RbAgTeBr6 in P312 by ML-r2SCAN+rVV10 → electron effective mass 1.5 m_0
Sn2SiO4 in P2 by ML-r2SCAN+rVV10 → electron effective mass 0.8 m_0